Surrogate-model predictions

{"compound": "HZO", "space_group": "No. 7", "system": "oxygen monovacancy adjacent to scandium at the zirconium position (VO–ScZr), ordered alloy structure", "method": "ML-HSE06", "complex binding energy (energy released on pairing) for neutral pair from neutral constituents [eV]": 3.56}
{"compound": "diamond-cubic Ge", "space_group": "Fd-3m", "system": "Al on Ge's site next to W on Ge's site", "method": "estimated HSE06", "complex binding energy (energy released on pairing) for neutral pair from neutral constituents [eV]": 1.09}
{"compound": "hafnium oxide", "space_group": "No. 29", "system": "silicon at the hafnium position adjacent to iodine at the oxygen position (SiHf–IO)", "method": "ML-HSE06", "complex binding energy (energy released on pairing) for I(O)^{+3} + Si(Hf)^{0} -> (I(O)–Si(Hf))^{+3} [eV]": 2.09}
{"compound": "cubic diamond (carbon)", "system": "substitutional antimony impurity adjacent to a substitutional gallium impurity (SbC–GaC)", "method": "ML-predicted HSE06", "complex binding energy (energy released on pairing) for p-type limit, E_F = E_v [eV]": 1.36}
{"compound": "ZrSiO4", "space_group": "I41/amd", "system": "B on Si's site next to Be on Si's site", "method": "ML-predicted HSE06", "complex binding energy (energy released on pairing) for B(Si)^{-1} + Be(Si)^{-1} -> (B(Si)–Be(Si))^{-2} [eV]": 0.11}
{"compound": "bixbyite indium oxide", "system": "germanium at the indium position adjacent to carbon at the indium position (GeIn–CIn)", "method": "surrogate HSE06", "complex binding energy (energy released on pairing) for C(In)^{+1} + Ge(In)^{+1} + e⁻ -> (C(In)–Ge(In))^{+1} [eV]": 0.37}
{"compound": "zinc-blende GaAs", "space_group": "F-43m", "system": "S on As's site next to interstitial C", "method": "estimated HSE06", "complex binding energy (energy released on pairing) for n-type limit, E_F = E_c [eV]": 1.02}
{"compound": "wurtzite BeO", "space_group": "P63mc", "system": "Ga on Be's site next to Y on Be's site", "method": "ML-predicted HSE06", "complex binding energy (energy released on pairing) for E_F = E_v + E_g/2 [eV]": -0.63}